{"compound": "Cs3La2Sn3BiS12", "space_group": "P-1", "method": "ML-r2SCAN shifted to the HSE06 gap with spin–orbit coupling", "Δn (long-wavelength limit)": 0.102}
{"compound": "Ag8GeTe6", "space_group": "Pmn21", "method": "ML-r2SCAN+rVV10 shifted to the HSE06 gap", "Δn (long-wavelength limit)": 0.076}
{"compound": "Li2CdCoF8", "space_group": "P-1", "method": "ML-r2SCAN shifted to the HSE06 gap", "Δn (long-wavelength limit)": 0.127}
{"compound": "Dy(CO3)F", "space_group": "C2", "method": "ML-r2SCAN shifted to the HSE06 gap", "Δn (long-wavelength limit)": 0.124}
{"compound": "La(SH)2I", "space_group": "P21/m", "method": "ML-r2SCAN shifted to the HSE06 gap", "Δn (long-wavelength limit)": 0.050}
{"compound": "GdSb6Pb4F29", "space_group": "C2/m", "method": "ML-r2SCAN shifted to the HSE06 gap", "Δn (long-wavelength limit)": 0.038}
{"compound": "Ag3HfSc3S8", "space_group": "R-3m", "method": "ML-r2SCAN shifted to the HSE06 gap", "Δn (long-wavelength limit)": 0.117}
{"compound": "NH4ScCl4", "space_group": "I41/a", "method": "ML-r2SCAN+rVV10 shifted to the HSE06 gap", "Δn (long-wavelength limit)": 0.0139}
{"compound": "Ti2Pd2RhSb", "space_group": "I-42d", "method": "ML-r2SCAN shifted to the HSE06 gap", "Δn (long-wavelength limit)": 0.032}
{"compound": "ZnLu6Si7O24", "space_group": "P21/m", "method": "ML-r2SCAN shifted to the HSE06 gap", "Δn (long-wavelength limit)": 0.0269}
{"compound": "Bi2WSe3S3", "space_group": "P-1", "method": "ML-r2SCAN shifted to the HSE06 gap with spin–orbit coupling", "Δn (long-wavelength limit)": 0.71}
{"compound": "LaMoBO6", "space_group": "P21/c", "method": "ML-r2SCAN shifted to the HSE06 gap", "Δn (long-wavelength limit)": 0.054}
{"compound": "NaCaCoF5", "space_group": "C2/c", "method": "ML-r2SCAN+U+rVV10 shifted to the HSE06 gap", "Δn (long-wavelength limit)": 0.0169}
{"compound": "Ra3CaTc2N6", "space_group": "P-3m1", "method": "ML-r2SCAN shifted to the HSE06 gap", "Δn (long-wavelength limit)": 0.141}
{"compound": "Cs2KYF6", "space_group": "P21/c", "method": "ML-r2SCAN shifted to the HSE06 gap", "Δn (long-wavelength limit)": 0.0020}
{"compound": "Zn2SeF2", "space_group": "C2/m", "method": "ML-r2SCAN+rVV10 shifted to the HSE06 gap", "Δn (long-wavelength limit)": 0.196}